# A fitted model's guesses for real and hypothetical materials (not first-principles results)

| crystal | space group | case | theory | ionization potential (IP) [eV] |
|---|---|---|---|---|
| Tl2ZnB4O10 | P21/c | (10-2) surface | ML-r²SCAN | 6.69 |